Rough figures, taken from calculations and perturbed at random.

For the E(impurity at interface) − E(impurity in bulk Si) for Be in place of Ge or Si at the interface of Si0.75Ge0.25 on Si(001) (0.84×10¹⁴ per cm²) (remark: the alloy is an ordered stand-in), the approximate r²SCAN value is -0.3 eV.
When interstitial Li at the Si/Si0.75Ge0.25(001) interface (sheet concentration of 1.66×10¹⁴ atoms/cm²) (remark: the alloy is an ordered stand-in) is treated with approximate HSE06, the segregation energy E_seg from the Si0.75Ge0.25 interior is about -0.06 eV.
For interstitial Cl at the Si0.75Ge0.25/Si(110) interface (sheet concentration of 1.19×10¹⁴ atoms/cm²) (remark: the alloy is an ordered stand-in), approximate r²SCAN gives the segregation energy E_seg from the Si0.75Ge0.25 interior as about 0.00 eV.
The approximate r²SCAN prediction for the segregation energy E_seg from the Si0.75Ge0.25 interior of interstitial Cl at the Si0.75Ge0.25/Si(110) interface (sheet concentration of 0.6×10¹⁴ atoms/cm²) (remark: the alloy is an ordered stand-in) is about -0.05 eV.
The approximate r²SCAN data give the segregation energy E_seg from the Si0.25Ge0.75 interior for C in place of Ge or Si at the interface of Ge on Si0.25Ge0.75(001) (1.59×10¹⁴ per cm²) (remark: the alloy is an ordered stand-in) as about 0.01 eV.
The approximate HSE06 result for the segregation energy E_seg from the Al0.25Ga0.75N interior of Te in place of N at the interface of Al0.25Ga0.75N on GaN(0001) (2.85×10¹⁴ per cm²) is about -0.31 eV.
For the E(impurity at interface) − E(impurity in bulk Si) of Te replacing Ge or Si at the interface between Ge and the Si(001) substrate (sheet concentration of 1.69×10¹⁴ atoms/cm²), approximate HSE06 yields about 0.02 eV.
The approximate r²SCAN functional places the segregation energy E_seg from the Al0.25Ga0.75N interior for the Te-on-N substitutional defect at the interface of Al0.25Ga0.75N on (0001)-oriented GaN (sheet concentration of 2.85×10¹⁴ atoms/cm²) at about -0.29 eV.
In approximate r²SCAN, the segregation energy E_seg from the In0.5Ga0.5P interior associated with the fluorine interstitial at the interface between In0.5Al0.5P and the In0.5Ga0.5P(001) substrate (sheet concentration of 1.55×10¹⁴ atoms/cm²) is -0.6 eV.
If approximate r²SCAN is used for a substitutional Ga impurity (Ge or Si site) at the Si0.5Ge0.5-on-Si(001) interface (sheet concentration of 0.84×10¹⁴ atoms/cm²) (remark: the alloy is an ordered stand-in), the resulting segregation energy E_seg from the Si0.5Ge0.5 interior is 0.1 eV.
